{"formula": "rhombohedral YSrAsTe", "sg": "R3m, no. 160", "case": "F atom occupying a Te lattice site (FTe)", "xc": "ML-HSE06", "remark": "further charges may be stable", "(0/+1) level relative to the valence band maximum [eV]": 1.04}
{"formula": "Rb2Pd3Se4", "sg": "Fddd", "case": "Y on Rb's site", "xc": "ML-HSE06", "remark": "further charges may be stable", "(0/+1) level relative to the valence band maximum [eV]": 1.25}
{"formula": "rhombohedral InCdAsS", "sg": "R3m, no. 160", "case": "Ho atom occupying a Cd lattice site (HoCd)", "xc": "ML-HSE06", "remark": "further charges may be stable; 4f levels left out", "(0/+1) level relative to the valence band maximum [eV]": 0.89}
{"formula": "triclinic TcHf15O32", "sg": "P1, no. 1", "case": "N atom occupying an O lattice site (NO)", "xc": "ML-r²SCAN with HSE06 band edges", "remark": "further charges may be stable", "(0/+1) level relative to the valence band maximum [eV]": 0.94}
{"formula": "hexagonal CdBa3Sb2O9", "sg": "P63/mmc, no. 194", "case": "Cd-on-Ba antisite (CdBa)", "xc": "ML-r²SCAN with HSE06 band edges", "remark": "further charges may be stable", "(0/+1) level relative to the valence band maximum [eV]": 0.58}
{"formula": "tetragonal AlInCu2S4", "sg": "I-42m, no. 121", "case": "Ni atom occupying a Cu lattice site (NiCu)", "xc": "ML-HSE06", "remark": "further charges may be stable", "(0/+1) level relative to the valence band maximum [eV]": 0.72}
{"formula": "Cs3Ta4Nb9W4O40", "sg": "R3m", "case": "Cs on Nb's site", "xc": "ML-r²SCAN with HSE06 band edges", "remark": "further charges may be stable", "(0/+1) level relative to the valence band maximum [eV]": 0.52}
{"formula": "monoclinic Ti2SiN4", "sg": "P21/m, no. 11", "case": "missing N atom (VN)", "xc": "ML-HSE06", "remark": "further charges may be stable", "(0/+1) level relative to the valence band maximum [eV]": 1.67}
{"formula": "tetragonal AlMg2Ge2P5", "sg": "I-4, no. 82", "case": "Al self-interstitial (Al_i)", "xc": "ML-r²SCAN with HSE06 band edges", "remark": "further charges may be stable", "(0/+1) level relative to the valence band maximum [eV]": 2.11}
{"formula": "anosovite-type tantalum(V) nitride", "case": "W atom occupying a Ta lattice site (WTa)", "xc": "ML-HSE06", "remark": "further charges may be stable", "(0/+1) level relative to the valence band maximum [eV]": 2.12}
{"formula": "monoclinic PbNa4Si2S6", "sg": "C2, no. 5", "case": "Nb atom occupying a Na lattice site (NbNa)", "xc": "ML-HSE06", "remark": "further charges may be stable", "(0/+1) level relative to the valence band maximum [eV]": 1.83}
{"formula": "Mg3Te2Se", "sg": "Cc", "case": "Eu on Mg's site", "xc": "ML-r²SCAN+rVV10 with HSE06 band edges", "remark": "further charges may be stable", "(0/+1) level relative to the valence band maximum [eV]": 0.69}
{"formula": "rhombohedral GaSc3O6", "sg": "R-3, no. 148", "case": "Zr atom occupying a Sc lattice site (ZrSc)", "xc": "ML-DD-RSH-CAM", "remark": "further charges may be stable", "(0/+1) level relative to the valence band maximum [eV]": 6.71}
{"formula": "tetragonal AgAlTe2S", "sg": "I-42d, no. 122", "case": "Al-on-Te antisite (AlTe)", "xc": "ML-r²SCAN+rVV10 with HSE06 band edges", "remark": "further charges may be stable", "(0/+1) level relative to the valence band maximum [eV]": 0.59}
{"formula": "NaMgZnAlTe4", "sg": "Pc", "case": "Te on Na's site", "xc": "ML-HSE06", "remark": "further charges may be stable", "(0/+1) level relative to the valence band maximum [eV]": 0.98}
{"formula": "CaYCuTeSe2", "sg": "Cmcm", "case": "Mn on Y's site", "xc": "ML-r²SCAN+rVV10 with HSE06 band edges", "remark": "further charges may be stable", "(0/+1) level relative to the valence band maximum [eV]": 0.01}
{"formula": "BaTi4O9", "sg": "Pmmn", "case": "Nb on Ti's site", "xc": "ML-DD-RSH-CAM", "remark": "further charges may be stable", "(0/+1) level relative to the valence band maximum [eV]": 4.49}
{"formula": "monoclinic KSbF5", "sg": "Cm, no. 8", "case": "K self-interstitial (K_i)", "xc": "ML-r²SCAN with HSE06 band edges", "remark": "further charges may be stable", "(0/+1) level relative to the valence band maximum [eV]": 3.78}
{"formula": "monoclinic CaBaO2", "sg": "Cm, no. 8", "case": "F atom occupying an O lattice site (FO)", "xc": "ML-HSE06", "remark": "further charges may be stable", "(0/+1) level relative to the valence band maximum [eV]": 3.98}
{"formula": "trigonal SnS2 (tin disulfide)", "sg": "P-3m1, no. 164", "case": "S self-interstitial (S_i)", "xc": "ML-r²SCAN+rVV10 with HSE06 band edges", "remark": "further charges may be stable", "(0/+1) level relative to the valence band maximum [eV]": 0.83}
{"formula": "Ca4TaNbBi2O12", "sg": "P21/c", "case": "Sn on Bi's site", "xc": "ML-r²SCAN with HSE06 band edges", "remark": "further charges may be stable", "(0/+1) level relative to the valence band maximum [eV]": 1.87}
{"formula": "triclinic Ge3Si13", "sg": "P1, no. 1", "case": "N atom occupying a Ge lattice site (NGe)", "xc": "ML-DD-RSH-CAM", "remark": "further charges may be stable", "(0/+1) level relative to the valence band maximum [eV]": 0.11}
{"formula": "BeS", "sg": "R3m", "case": "S on Be's site", "xc": "ML-DD-RSH-CAM", "remark": "further charges may be stable", "(0/+1) level relative to the valence band maximum [eV]": 1.41}
{"formula": "Sr3(BO3)P", "sg": "P63/mmc", "case": "O on P's site", "xc": "ML-DD-RSH-CAM", "remark": "further charges may be stable", "(0/+1) level relative to the valence band maximum [eV]": 2.08}